Surrogate-model predictions

We ran ML-predicted hybrid DFT (HSE06) on N on O's site next to interstitial C in rutile SnO2 (P42/mnm) (remark: shallow levels aren't counted) and found that its ε(+1/+3) − E_v is 2.11 eV.
When Be on C's site next to interstitial N in 4H-SiC (P63mc) is calculated with ML-hybrid DFT (HSE06) (remark: shallow levels aren't counted), the ε(-1/0) − E_v is 1.85 eV.
We ran estimated hybrid DFT (HSE06) on Ba on Zr's site next to Sr on Hf's site in HfZrO4 (Pc) (an ordered alloy) (remark: shallow levels aren't counted) and found that its ε(-4/-2) − E_v is 1.95 eV.
We ran estimated hybrid DFT (HSE06) on F on O's site next to Sc on Si's site in α-quartz SiO2 (P3221) (remark: shallow levels aren't counted) and found that its ε(-2/0) − E_v is 6.56 eV.
When the Sn-Fe pair (Sn_Zr–Fe_Zr) in zircon (ZrSiO4) is calculated with surrogate hybrid DFT (HSE06) (remark: shallow levels aren't counted), the ε(-4/-2) − E_v is 5.55 eV.
When the Y-Sn pair (Y_Al–Sn_Al) in α-Al2O3 is calculated with surrogate hybrid DFT (HSE06) (remark: shallow levels aren't counted), the ε(-3/-2) − E_v is 8.1 eV.
We ran estimated hybrid DFT (HSE06) on Cu on W's site next to W on Se's site in 2H-WSe2 (P63/mmc) (remark: shallow levels aren't counted) and found that its ε(-2/-1) − E_v is 0.89 eV.
When the vacancy-Mg pair (Va_N–Mg_B) in h-BN is calculated with surrogate hybrid DFT (HSE06) (remark: shallow levels aren't counted), the ε(-1/0) − E_v is 4.35 eV.
When the Cl-In pair (Cl_i–In_Ga) in monoclinic Ga2O3 is calculated with surrogate hybrid DFT (HSE06) (remark: shallow levels aren't counted), the ε(0/+1) − E_v is 2.69 eV.
We ran ML-hybrid DFT (HSE06) on Be on Si's site next to P on Si's site in beta-Si3N4 (P63/m) (remark: shallow levels aren't counted) and found that its ε(-1/0) − E_v is 0.9 eV.
We ran ML-hybrid DFT (HSE06) on the Ti-As pair (Ti_Al–As_Al) in wurtzite AlN (P63mc, hexagonal) (remark: shallow levels aren't counted) and found that its ε(-3/-2) − E_v is 5.56 eV.
When the N-Ag pair (N_Si–Ag_Si) in Si-I is calculated with ML-estimated hybrid DFT (HSE06) (remark: shallow levels aren't counted), the ε(0/+1) − E_v is 0.19 eV.
We ran ML-predicted hybrid DFT (HSE06) on the Ca-Ba pair (Ca_Ga–Ba_Ga) in α-GaN (remark: shallow levels aren't counted) and found that its ε(0/+1) − E_v is 0.41 eV.
We ran ML-predicted hybrid DFT (HSE06) on In on Ge's site next to Sc on Ge's site in α-quartz GeO2 (P3121) (remark: shallow levels aren't counted) and found that its ε(-2/-1) − E_v is 2.99 eV.
We ran ML-predicted hybrid DFT (HSE06) on a defect pair of a vanadium interstitial defect and a Ca substitutional on Ti in anatase TiO2 (I41/amd, tetragonal) (remark: shallow levels aren't counted) and found that its ε(-2/-1) − E_v is 3.6 eV.
When As on O's site next to La on Hf's site in monoclinic HfO2 (P21/c) is calculated with ML-hybrid DFT (HSE06) (remark: shallow levels aren't counted), the ε(-1/0) − E_v is 2.81 eV.
We ran ML-predicted hybrid DFT (HSE06) on the F-C pair (F_O–C_O) in wurtzite BeO (P63mc, hexagonal) (remark: shallow levels aren't counted) and found that its ε(+4/+5) − E_v is 0.36 eV.
We ran estimated hybrid DFT (HSE06) on the N-Cd pair (N_S–Cd_W) in 2H-WS2 (P63/mmc, hexagonal) (remark: shallow levels aren't counted) and found that its ε(-3/-2) − E_v is 1.31 eV.
When the Zr-Ag pair (Zr_In–Ag_In) in cubic In2O3 is calculated with ML-predicted hybrid DFT (HSE06) (remark: shallow levels aren't counted), the ε(+1/+2) − E_v is 0.21 eV.
We ran ML-hybrid DFT (HSE06) on the Co-Sr pair (Co_i–Sr_Mo) in 2H-MoS2 (P63/mmc, hexagonal) (remark: shallow levels aren't counted) and found that its ε(0/+1) − E_v is 0.03 eV.
When the H-Ge pair (H_i–Ge_Zn) in zinc-blende ZnSe is calculated with ML-predicted hybrid DFT (HSE06) (remark: shallow levels aren't counted), the ε(+1/+3) − E_v is 0.5 eV.
When the Cl-Si pair (Cl_i–Si_O) in A-La2O3 is calculated with ML-estimated hybrid DFT (HSE06) (remark: shallow levels aren't counted), the ε(-3/-2) − E_v is 3.95 eV.
When the W-La pair (W_Ga–La_Ga) in zinc-blende GaSb is calculated with ML-estimated hybrid DFT (HSE06) (remark: shallow levels aren't counted), the ε(-1/0) − E_v is 0.71 eV.
We ran surrogate hybrid DFT (HSE06) on the C-Mg pair (C_i–Mg_Zr) in monoclinic ZrO2 (P21/c, monoclinic) (remark: shallow levels aren't counted) and found that its ε(-2/-1) − E_v is 3.7 eV.